Machine-learning estimates, not calculations

| Compound | Space group | Case | Theory | Binding energy (positive if they attract) (P_Al(-2) + Ni_i(0) → P_Al–Ni_i(-2)) [eV] |
|---|---|---|---|---|
| theta-Al2O3 | C2/m | P on Al's site next to interstitial Ni | surrogate HSE06 | 1.64 |